β-Al0.5In0.5GaO3/β-Al0.25In0.25Ga1.5O3 on β-AlIn0.25Ga0.75O3(001) was studied in an ML model of a dielectric-dependent hybrid + spin-orbit coupling (remark: this method failed a lab check), where its valence band offset ΔE_v (positive if lower in β-Al₀.₂₅In₀.₂₅Ga₁.₅O₃) equals 0.22 eV.
Within an ML model of a dielectric-dependent hybrid + spin-orbit coupling, the PbTi₀.₇₅Hf₀.₂₅O₃/LaLu₀.₂₅Al₀.₇₅O₃ heterojunction on a (001) SrTiO₃ substrate (remark: this method failed a lab check) is found to have a valence band offset ΔE_v (positive if lower in LaAl₀.₇₅Lu₀.₂₅O₃) of 0.87 eV.